Eu2 F2 Te1 (space group P-3m1) by ML-DFT-r2SCAN -> estimated energy band gap 0.5 eV
Au2 Cd2 S3 (space group F222) by ML-DFT-r2SCAN -> estimated energy band gap 1.5 eV
O5 Ta1 V1 (space group P2₁/c) by ML-DFT-r2SCAN -> estimated energy band gap 2.6 eV
B10 Nd2 Ni1 (space group Pbam) by ML-DFT-r2SCAN (remark: 4f levels left out) -> estimated energy band gap 0.0 eV
Li4 O6 Rh1 Sb1 (space group C2) by ML-DFT-r2SCAN -> estimated energy band gap 2.6 eV
Au1 Cu6 Pd5 (space group Immm) by ML-DFT-r2SCAN -> estimated energy band gap 0.0 eV
Pd1 Pt2 Sr1 (space group R-3m) by ML-DFT-r2SCAN -> estimated energy band gap 0.0 eV
Br6 Hg1 Th1 (space group Pmma) by ML-r2SCAN+rVV10 -> estimated energy band gap 2.3 eV
La2CoCu (space group Fm-3m) by ML-DFT-r2SCAN -> estimated energy band gap 0.0 eV
Br3 Cl4 Cs8 F1 (space group C2/m) by ML-r2SCAN+rVV10 -> estimated energy band gap 5.0 eV
Al1 Mn1 O4 V1 (space group P4/mmm) by ML-r2SCAN+U -> estimated energy band gap 1.2 eV
BaAuZn2Ga (space group I4mm) by ML-DFT-r2SCAN -> estimated energy band gap 0.0 eV
BeAlCrO4 (space group Pnma) by ML-r2SCAN+U -> estimated energy band gap 3.7 eV
As1 I4 P3 Sr8 (space group R-3m) by ML-r2SCAN+rVV10 -> estimated energy band gap 1.8 eV
Ag1 Ga1 O8 Se2 (space group C2/m) by ML-DFT-r2SCAN -> estimated energy band gap 1.8 eV
B2 O7 Si2 (space group Pmn2₁) by ML-TASK -> estimated energy band gap 7.7 eV
Na2AlYFe2H12 (space group P-4m2) by ML-DFT-r2SCAN -> estimated energy band gap 1.8 eV
Cu3 N2 O8 (space group P-1) by ML-r2SCAN+rVV10 -> estimated energy band gap 1.1 eV
Co2 Fe3 Mn3 Nb4 (space group Pmm2) by ML-DFT-r2SCAN -> estimated energy band gap 0.0 eV
Ge1 Pd2 Sc1 (space group Cmcm) by ML-DFT-r2SCAN -> estimated energy band gap 0.0 eV
Cd2 In1 O10 Tl1 V2 (space group P-1) by ML-DFT-r2SCAN -> estimated energy band gap 2.3 eV
Al1 O3 Ru1 (space group R32) by ML-r2SCAN+rVV10 -> estimated energy band gap 0.2 eV
Co6 Cu2 Pt9 Rb2 Y5 (space group Pmmm) by ML-DFT-r2SCAN -> estimated energy band gap 0.0 eV
Ge1 Sb1 Se1 (space group P-3m1) by ML-DFT-r2SCAN -> estimated energy band gap 0.0 eV
Ca2 Ir2 Te7 (space group R-3m) by ML-DFT-r2SCAN -> estimated energy band gap 0.0 eV
Al3 Fe2 Mg1 (space group P4/mbm) by ML-DFT-r2SCAN -> estimated energy band gap 0.0 eV
Fe1 Ga1 Nb1 Rh1 (space group P4/nmm) by ML-DFT-r2SCAN -> estimated energy band gap 0.0 eV
As1 Co4 P1 Sc12 (space group I4mm) by ML-DFT-r2SCAN -> estimated energy band gap 0.0 eV
Ba4 Pt3 Zn1 (space group Pmm2) by ML-DFT-r2SCAN -> estimated energy band gap 0.0 eV
Br4 Na1 O12 Y1 (space group Cc) by ML-r2SCAN+rVV10 -> estimated energy band gap 4.4 eV
Li4 O5 W1 (space group P-1) by ML-r2SCAN+U -> estimated energy band gap 4.0 eV
O5 Ti1 V4 (space group I4/m) by ML-r2SCAN+rVV10 -> estimated energy band gap 0.1 eV